Surrogate-model predictions

surrogate r2SCAN+rVV10 gives R-3m PtCoO2(11-20) on P4/mmm PdHg(111) a separation work of 1.95 J m⁻².
surrogate r2SCAN+rVV10 predicts that Pnma PdSi(111) on P-6m2 WC(10-10) has a separation work of 3.1 J m⁻².
surrogate r2SCAN+rVV10 gives SrPd$_5$(10$\bar{1}$0)/Bi$_2$MoO$_6$(110) (remark: this method failed a lab check: work of separation) a separation work of 1.58 J m⁻².
surrogate r2SCAN+rVV10 gives ZrTe$_2$(0001)/TiB$_2$(0001) a separation work of 2.22 J m⁻².
surrogate r2SCAN+rVV10 gives OsP$_2$(010)/RbI(110) a separation work of 0.47 J m⁻².
surrogate r2SCAN+rVV10 predicts that I4/mcm CoSn2(101) on P63/mmc C(0001) has a separation work of 0.3 J m⁻².
surrogate r2SCAN+rVV10 gives a K(110)/TaC(001) (rock salt type) stack (remark: this method has passed no lab check, and failed one on pairs that react) an ideal work of separation (W$_{sep}$) of 0.78 J m⁻².
surrogate r2SCAN+rVV10 gives a Ru(0001)/Ta$_3$N$_5$(011) (pseudobrookite type) stack (remark: this method failed its lab check) an ideal work of separation (W$_{sep}$) of 2.14 J m⁻².
surrogate r2SCAN+rVV10 predicts that Pm-3m HoMg(110) on P63/mmc Sc2O2S(0001) (remark: this method failed a lab check: work of separation) has a separation work of 1.4 J m⁻².
surrogate r2SCAN+rVV10 gives MgRh$_2$O$_4$(110)/cubic SrZrO$_3$(110) a separation work of 2.99 J m⁻².
surrogate r2SCAN+rVV10 gives LiPd(10$\bar{1}$0)/Nd(0001) a separation work of 2.91 J m⁻².
surrogate r2SCAN+rVV10 predicts that P42/mnm TaO2(100) on R-3m HgIn(11-20) has a separation work of 0.54 J m⁻².